compound & symmetry & system & theory & remark & VBM depth below vacuum [eV] \\
\hline
cubic KAs(BO₃)₂ & #205 & (100) face & ML-r2SCAN & - & 6.3 \\
orthorhombic lanthanum rhodium oxide & #62 & (100) face & ML-r2SCAN & - & 4.5 \\
monoclinic Na₄InGa₃C₈O₂₄ & #7 & (103̄) face & ML-r2SCAN+U+rVV10 & - & 6.7 \\
monoclinic Na₂CdSiS₄ & #15 & (001) face & ML-r2SCAN+rVV10 & - & 5.3 \\
rhombohedral Li₃NdTe₃ & #148 & (011̄2) face & ML-r2SCAN & 4f levels left out & 5.2 \\
HgTeAs2Se6 & C2221 & (111) surface & ML-r2SCAN+rVV10 & - & 5.5 \\
orthorhombic ruthenium ditelluride & #58 & (101) face & ML-r2SCAN & - & 4.7 \\
tetragonal SnNa₂CdSe₄ & #121 & (001) face & ML-r2SCAN & - & 4.7 \\